Surrogate-model predictions for possibly hypothetical materials (not simulated directly).

amorphous silicon-antimony-selenium (25 at.% Si, 19 at.% Sb and 56 at.% Se) by ML-r2SCAN+rVV10 (remark: a learned potential made the glass) -> elastic modulus 16 GPa
RbCu2VS4 (Ama2), F on S's site by ML-DD-RSH-CAM (remark: further charges may be stable) -> (0/+) donor level above the valence band 0.6 eV
Al3Sc (111)/Sr-terminated SrZrO3 (101) (orthorhombic perovskite type) by ML-r2SCAN+rVV10 with HSE06 band edges -> n-type Schottky barrier 1.0 eV
Mg6ZrO8 (Fm-3m) by ML-r2SCAN -> low-frequency dielectric constant 12
a-Hf0.7Ta0.3O1.31N0.56/4H-SiC heterojunction by ML-r2SCAN with hybrid band edges (remark: a learned potential made the glass; this method failed a lab check) -> ΔE_c (insulator minus the semiconductor) -0.1 eV
SrFeNiAs2 (I-4m2) by ML-PBEsol -> electron-phonon resistivity at 300 K 80 micro-ohm cm
RbNaNiP2 (Cmcm), P and Na on each other's sites, charge: 0 by ML-r2SCAN+rVV10 -> total energy change on exchanging the positions of two nearby atoms 2.9 eV
NaMg4Ta2(100) surface (P21/c) by ML-r2SCAN+rVV10 -> surface energy per unit area 0.6 J/m2